Surrogate-model predictions

With ML-predicted HSE06, we obtain for B on C's site next to interstitial N in 4H-SiC a neutral complex dissociation energy of 2.21 eV.